Estimated by a model fitted to DFT

ML-predicted r2SCAN+rVV10 gives Pnma PbBr2(001) on P42/mnm TiO2(101) a work of separation of 0.45 J m-2.
ML-predicted r2SCAN+rVV10 gives InSe(0001) [P63/mmc] on an orthorhombic SrGd2O4(100) substrate a work of separation of 0.33 J m-2.
ML-predicted r2SCAN+rVV10 gives Pm-3n Cr3Si(100) on P63/mmc Re(10-10) a work of separation of 5.83 J m-2.
ML-predicted r2SCAN+rVV10 gives Pm-3n V3Sb(111) on R-3m PtTe(0001) a work of separation of 2.45 J m-2.
ML-predicted r2SCAN+rVV10 predicts that cubic NbO(100) on a cubic TiC(100) substrate has a work of separation of 5.17 J m-2.
ML-predicted r2SCAN+rVV10 gives rhombohedral KPrO2(10-14) on a rhombohedral MgCN2(01-12) substrate a work of separation of 0.67 J m-2.
ML-predicted r2SCAN+rVV10 predicts that cubic LaRu2(111) on a cubic LaCd(100) substrate has a work of separation of 2.64 J m-2.
ML-predicted r2SCAN+rVV10 predicts that cubic SrTiO3(110) on an orthorhombic Bi2S3(100) substrate has a work of separation of 0.66 J m-2.
ML-predicted r2SCAN+rVV10 predicts that cubic SrO(100) on a tetragonal Ba2OTe(001) substrate has a work of separation of 0.38 J m-2.
ML-predicted r2SCAN+rVV10 gives Pm-3m TaIr3(100) on I4/mcm RbN3(001) (remark: this method failed a lab check: work of separation) a work of separation of 1.55 J m-2.
ML-predicted r2SCAN+rVV10 gives cubic LuMg(110) on an orthorhombic PtSi(101) substrate a work of separation of 3.47 J m-2.
ML-predicted r2SCAN+rVV10 predicts that fluorite-type PrH2(111) on a trigonal Ta2C(10-10) substrate has a work of separation of 2.95 J m-2.